compound & symmetry & method & result \\
\hline
La4Sc22SiAgO42 & C2/c & ML-r2SCAN meta-GGA & Young's modulus 179 GPa \\
BaBi2B4Se10 & P-1 & ML-r2SCAN shifted to the HSE06 gap & Abbe number 6.07 \\
Ga8P8Pd5Au35 & I4/mmm & ML-r2SCAN meta-GGA & daylight through a 10 nm film 28.5 % \\
VPd8Pt2 & C2/m & ML-r2SCAN meta-GGA & spin polarisation at Fermi level 7 % \\
P63/mmc Be(0001) on Immm CsO(011) & - & ML-r2SCAN+rVV10 & shortest distance across 3.55 Å \\
TlLiCdO2 & Ibam & ML-r2SCAN + SOC & conduction spin splitting 0.0 meV \\
Sc4NbN4 & I4/m & ML-r2SCAN meta-GGA & reflectance (450 nm) 31.1 % \\
La5AsSe5 & C2/m & ML-r2SCAN+rVV10 & width of hyperbolic range 0.000 eV \\
Sc2Al7CuNiPd3 & Imma & ML-r2SCAN meta-GGA & lead of parallel spins over the best other order 0 meV per magnetic atom \\
BiNiPtO6 & P42nm & ML-r2SCAN+U & elastic constant (C11) 199 GPa \\
LiCrGeS3 & P21/m & ML-r2SCAN+rVV10 & distance to the next valence band 0.417 eV \\
Cs4K2OsO6 & Cm & ML-r2SCAN shifted to the HSE06 gap & direct absorption at 589 nm 0.1 per μm \\